Approximate values from a learned model for possibly hypothetical materials (not calculations):

Q: What does ML-r2SCAN shifted to the HSE06 gap give for orthorhombic Sc2ZrWO8 in Cmmm?
A: The birefringence at 589 nm is 0.18.

Task: estimate the ML-r2SCAN+U shifted to the HSE06 gap result for CoI2 in P-3m1.
Answer: birefringence at 589 nm 0.10

Q: What does ML-r2SCAN+U shifted to the HSE06 gap give for PtAu2MoO6 in C2/c?
A: The birefringence at 589 nm is 0.7.

Q: What does ML-r2SCAN+rVV10 shifted to the HSE06 gap give for monoclinic P4H12N2O13Sr6 in C2/c?
A: The birefringence at 589 nm is 0.012.

Q: What does ML-r2SCAN+U shifted to the HSE06 gap give for triclinic Li2PuMoH8 in P-1?
A: The birefringence at 589 nm is 0.8.

Q: What does ML-r2SCAN+rVV10 shifted to the HSE06 gap give for C12H11ClO2 in C2/m?
A: The birefringence at 589 nm is 0.4.

Q: What does ML-r2SCAN+U+rVV10 shifted to the HSE06 gap give for TiOF3 in P42/mnm?
A: The birefringence at 589 nm is 0.20.

Task: estimate the ML-r2SCAN shifted to the HSE06 gap result for orthorhombic disilicon dinitride oxide (Si2ON2) in Ima2.
Answer: birefringence at 589 nm 0.06

Q: What does ML-r2SCAN+rVV10 shifted to the HSE06 gap give for monoclinic Cs2PuI2Br4 in C2/m?
A: The birefringence at 589 nm is 0.25.

Q: What does ML-r2SCAN+rVV10 shifted to the HSE06 gap give for trigonal AlGeTe3 in P-31m?
A: The birefringence at 589 nm is 1.1.

Q: What does ML-r2SCAN shifted to the HSE06 gap give for tetragonal CsLiU2S5 in I4/mcm?
A: The birefringence at 589 nm is 0.6.

Q: What does ML-r2SCAN+U shifted to the HSE06 gap give for tetragonal ScGeVO6 in P4_2nm?
A: The birefringence at 589 nm is 0.11.